a-Al0.7Sc0.3O1.5/germanium interface by ML-r2SCAN with hybrid band edges (remark: a learned potential made the glass; this method failed a lab check) -> electron barrier 2.92 eV
W(Li) alloy at 750 K by ML-r²SCAN -> free energy of segregation to grain boundaries -0.82 eV
NiZnAl4 [I41/amd], (110) surface by ML-RPBE -> adsorption energy of H by RPBE -0.28 eV
F1 Li5 O16 Si4 Tb4 [No. 82] by ML-r²SCAN (remark: without LO-TO splitting) -> highest zone-center phonon frequency 980 cm-1